A fitted model's guesses for known or invented materials (not simulated directly):

* amorphous SiO2/HfO2 gate stack with 50% Ca–50% Ge oxide dipole layer: ML-DFT-r2SCAN (remark: a learned potential made the glass; this method failed a lab check; the HfO2 is largely crystalline) Vt shift -0.467 V
* amorphous SiO2/HfO2 gate stack with 75% Po–25% Ba oxide dipole layer: ML-DFT-r2SCAN (remark: a learned potential made the glass; this method failed a lab check; the HfO2 is largely crystalline) Vt shift -1.049 V
* amorphous SiO2/HfO2 gate stack with 75% Sr–25% Nb oxide dipole layer: ML-DFT-r2SCAN (remark: a learned potential made the glass; this method failed a lab check; the HfO2 is largely crystalline) Vt shift -0.963 V
* amorphous SiO2/HfO2 gate stack with 50% C–50% Y oxide dipole layer: ML-DFT-r2SCAN (remark: a learned potential made the glass; this method failed a lab check; the HfO2 is largely crystalline) Vt shift -0.421 V